Estimates for ideal, clean interfaces

We ran ML-estimated r2SCAN+rVV10 on TbZn (110) on top of TaSe3 (001) and found that its work of separation is 2.1 J/m².
When TmIn3 (110) on top of Sb2Se3 (100) is calculated with ML-estimated r2SCAN+rVV10 (remark: this method failed a lab check: work of separation), the work of separation is 1.3 J/m².
When CaMg2Bi2 (0001) on top of Ca5P3O12F (0001) is calculated with ML-estimated r2SCAN+rVV10, the work of separation is 0.9 J/m².
We ran ML-estimated r2SCAN+rVV10 on Fm-3m TiC(100) on Pnnm CuSe2(001) and found that its work of separation is 1.1 J/m².
When the C-ended WC (0001) (tungsten carbide type)–CoAl (110) interface is calculated with ML-estimated r2SCAN+rVV10 (remark: this method has passed no lab check, and failed one on pairs that react), the work of separation is 5.6 J/m².
We ran ML-estimated r2SCAN+rVV10 on V3Si (100) on top of Li3Sb (100) (remark: this method failed a lab check: work of separation) and found that its work of separation is 1.7 J/m².
When CoGa (110) on top of Bi2Se3 (0001) is calculated with ML-estimated r2SCAN+rVV10 (remark: this method failed a lab check: work of separation), the work of separation is 0.8 J/m².
When TaTe2 (20-1) on top of CuS (0001) is calculated with ML-estimated r2SCAN+rVV10, the work of separation is 0.9 J/m².
When ThP (100) on top of MgSb2O6 (001) is calculated with ML-estimated r2SCAN+rVV10 (remark: this method failed a lab check: work of separation), the work of separation is 3.4 J/m².
We ran ML-estimated r2SCAN+rVV10 on R-3m SrNiF6(10-10) on P42/mnm MnF2(100) and found that its work of separation is 0.4 J/m².
We ran ML-estimated r2SCAN+rVV10 on TbZn (100) on top of TaSi2 (10-11) and found that its work of separation is 3.6 J/m².
When the BeO (11−20) (wurtzite type)–Pd (111) interface is calculated with ML-estimated r2SCAN+rVV10 (remark: this method failed a lab check: a work of adhesion's change between two substrates), the work of separation is 1 J/m².
When Gd2BiO2 (001) on top of Au (111) is calculated with ML-estimated r2SCAN+rVV10, the work of separation is 2.7 J/m².
When YB12 (111) on top of Li (110) is calculated with ML-estimated r2SCAN+rVV10, the work of separation is 3.1 J/m².
We ran ML-estimated r2SCAN+rVV10 on Fe (111) on top of YCuS2 (001) (remark: this method failed a lab check: work of separation) and found that its work of separation is 1.6 J/m².
When the BaF2 (110) (fluorite type)–Cu (001) interface is calculated with ML-estimated r2SCAN+rVV10 (remark: this method failed a lab check: a work of adhesion's change between two substrates), the work of separation is 0.4 J/m².